These notes report only estimates from a machine-learned model of what the named methods would give, not calculations or measurements. Some random noise has been added.

For the Ag interstitial and the Zn monovacancy on neighbouring sites in ZnO (P63mc) (remark: all defects neutral), the estimated HSE06 pair binding energy is 5.1 eV.
The full dissociation energy (cost of separating the cluster into a vacancy and individual dopants, all neutral) for the vacancy-dopant cluster As3GeV in silicon, according to estimated HSE06, is 5.5 eV.
Entry for the defect in Si (Fd-3m) made by adding vanadium at an interstitial site to a monovacancy with two Mg substituted in its first shell: estimated HSE06 interstitial trapping energy (energy before capture minus energy after, neutral charge states throughout) = 2.3 eV.
For the Mo(110)/NbC(001) (rock salt structure) junction incorporating Al at 1/4 monolayer coverage (remark: not checked against measurements), the relaxed interfacial work of separation at the estimated r2SCAN level of theory is 2.2 J/m2.
Going by estimated r2SCAN, the best-site segregation energy (interface minus semiconductor interior) for an interstitial Na atom at the plane of contact between Hf5Ge3 and Si(110) (remark: an idealized interface) should be about -2.4 eV.
Modelling an extra Zr atom between lattice sites and a single Te atom replacing N in adjacent positions in the GaN (P63mc) lattice with estimated HSE06, one finds that the binding energy (cost of moving the two defects far apart, all species neutral) is -0.6 eV.
The predicted complex binding energy (sum of the two neutral formation energies minus that of the neutral pair) for N on the Ge sublattice and an interstitial Co atom on neighbouring sites in SiGe, ordered as zinc blende (the real alloy is random), using estimated HSE06, is 1.9 eV.
For Se at a site normally held by Si at the boundary between SiGe(110) and a film of PdCu3 (remark: an idealized interface), estimated r2SCAN gives the energy of segregation (dopant at the optimal interface site minus dopant in the semiconductor) as -2.0 eV.
We report the estimated HSE06 binding energy (separated minus paired, all defects neutral) for the As_Sn substitutional defect immediately neighbouring the Mo interstitial in litharge-type SnO as 2.9 eV.
